Approximate values from a learned model for real and hypothetical materials (not first-principles results).

Crystal  Space group  System  Method  Remark  Result
Ti2FeCl10 in bilayer form  -  -  ML-r²SCAN+rVV10  this method failed a lab check  work of separation 0.21 J/m2
cubic lutetium nickel oxide Lu5Ni3O12  I213, no. 199  -  ML-r²SCAN+U  -  modulus of elasticity in shear 72 GPa
NaPbScF6  P-1  Sc on Pb's site  ML-DFT-HSE06  further charges may be stable  ε(0/1−) − E_v 5.8 eV
rhombohedral Ba2MgC6O6N6  R-3, no. 148  missing oxygen atom (V_O)  ML-DD-RSH-CAM  further charges may be stable  ε(1+/0) − E_v 3.3 eV